Estimated by a model fitted to DFT

| Compound | Theory | Work of separation [J/m²] |
|---|---|---|
| Cmcm Sr3Sn2O7(100) on Fm-3m RbH(100) | ML-r²SCAN+rVV10 | 0.83 |